compound	space group	theory	result
Mn4B2S6O25	P-3, No. 147	ML-r²SCAN+U shifted to the HSE06 gap	refractive index at 589 nm (E ⊥ c) 1.64
SrV3SSe4	Cmc21, No. 36	ML-DFT-r2SCAN	lowest energy among non-FM spin configurations, referenced to FM -58 meV per magnetic atom